Estimated by a model fitted to DFT

Crystal & Method & Remark & Work of separation W_sep [J m⁻²] \\
\hline
film of rhombohedral RbYS2 (0001) on cubic InP (111)A & ML-r²SCAN+rVV10 & - & 0.26 \\
CuPd(110) on Pd-ended PdCoO2(0001) (delafossite structure) & ML-r²SCAN+rVV10 & this method has passed no lab check, and failed one on pairs that react & 4.18 \\
film of cubic SrTl (111) on trigonal Ge2As2Te5 (0001) & ML-r²SCAN+rVV10 & this method failed a lab check: work of separation & 1.28 \\
film of cubic ScPtSb (110) on rhombohedral RbLaO2 (10-14) & ML-r²SCAN+rVV10 & - & 0.84 \\
Fm-3m HoS(100) on Pm-3m HfRu(111) & ML-r²SCAN+rVV10 & - & 2.59 \\
Mo (110)–Al2SiO5 (001) (andalusite type) interface & ML-r²SCAN+rVV10 & this method failed a lab check: a work of adhesion's change between two substrates & 1.47 \\
Fm-3m KBr(100) on I4/mmm Ba2ZrS4(001) & ML-r²SCAN+rVV10 & - & 0.29 \\
TiAl (101)–TaN-terminated Ta2N (−12−11) (ε-Fe2N type) interface & ML-r²SCAN+rVV10 & this method has passed no lab check, and failed one on pairs that react & 3.89 \\
Pm-3m KZnF3(110) on P-4m2 AlInAs2(100) [zincblende (110)] & ML-r²SCAN+rVV10 & - & 1.47 \\
film of rhombohedral Ti5Al2C3 (0001) on tetragonal FePt (101) & ML-r²SCAN+rVV10 & - & 4.74 \\
Cu(111) on Sb2O3(100) (valentinite structure) & ML-r²SCAN+rVV10 & this method failed a lab check: a work of adhesion's change between two substrates & 0.49 \\
Ba (110)–MgWO4 (010) (wolframite type) interface & ML-r²SCAN+rVV10 & this method failed a lab check: a work of adhesion's change between two substrates & 1.07 \\
film of tetragonal Ir3Si (101) on tetragonal Ti2N (210) & ML-r²SCAN+rVV10 & - & 5.16 \\
film of tetragonal Mo2N (001) on tetragonal MnF2 (100) & ML-r²SCAN+rVV10 & this method failed a lab check: work of separation & 1.24 \\
film of cubic Co (110) on cubic V3Sb (110) & ML-r²SCAN+rVV10 & - & 5.49 \\
CuAu(101) on WO3(−101) (monoclinic tungsten trioxide structure) & ML-r²SCAN+rVV10 & this method failed a lab check: a work of adhesion's change between two substrates & 0.57 \\